formula  symmetry  method  ideal solar conversion efficiency of a 0.5 micron thick PV cell without phonon-assisted absorption [%]
Rb3Pb2ThSe6  C2/m  ML-r2SCAN+rVV10 shifted to the HSE06 gap  6
AgCaSrF₅  P2₁/c  ML-r2SCAN shifted to the HSE06 gap  0
Cs2NaPuO4  P21  ML-r2SCAN shifted to the HSE06 gap  2
Y(HSiO2)3  R3m  ML-r2SCAN shifted to the HSE06 gap  0